A fitted model's guesses for real and hypothetical materials (not simulated directly)

When Sm2Th3ZrTe3S8 [Pnma] is calculated with ML-HSE06 with spin-orbit coupling where it matters, over all directions, the mean electron effective mass is 0.77 electron masses.
When Cr3PoF7 [P3m1] is calculated with ML-r2SCAN+U+rVV10, the mean electron effective mass is 1.84 electron masses.
When Rb2TcBr2Cl4 [P63mc] is calculated with ML-r2SCAN+rVV10, the mean electron effective mass is 5.1 electron masses.
We ran ML-r²SCAN on K4RuO5 [I4/m] and found that its mean electron effective mass is 15.2 electron masses.
We ran ML-r²SCAN on YBiO3 [R-3] and found that its mean electron effective mass is 0.85 electron masses.
We ran ML-r2SCAN+rVV10 on Na2ReCl6 [P-1] and found that its mean electron effective mass is 6.2 electron masses.
We ran ML-r2SCAN+rVV10 on KLi2(NH2)3 [I4122] and found that its mean electron effective mass is 0.51 electron masses.
We ran ML-r²SCAN on LiAsC2F12 [P1] and found that its mean electron effective mass is 3.4 electron masses.
We ran ML-r²SCAN on CsRbTlSn2F9 [P-1] and found that its mean electron effective mass is 1.24 electron masses.
We ran ML-r²SCAN on CuSc7O12 [R3] and found that its mean electron effective mass is 20.1 electron masses.
When Na3Ca(CO3)(PO4) [P21] is calculated with ML-r²SCAN, the mean electron effective mass is 0.58 electron masses.
We ran ML-r2SCAN+rVV10 on SrZrH2Cl8 [P-1] and found that its mean electron effective mass is 5.2 electron masses.
When CsIrF6 [R-3] is calculated with ML-r²SCAN, the mean electron effective mass is 39 electron masses.
We ran ML-r2SCAN+rVV10 on C6H10N20O6 [P-1] and found that its mean electron effective mass is 12.2 electron masses.
When Cu8GeS6 [P1] is calculated with ML-HSE06 with spin-orbit coupling where it matters, over all directions, the mean electron effective mass is 0.28 electron masses.
When FrCsBi2Se2Cl12 [P-1] is calculated with ML-r2SCAN+U+rVV10, the mean electron effective mass is 4.8 electron masses.